Estimates for ideal, clean interfaces

Within ML-r2SCAN+rVV10, Cs(110) (Im-3m)/PbTiO3(210) (P4mm) (remark: this method failed a lab check: work of separation) is found to have a W_sep of 1.16 J m-2.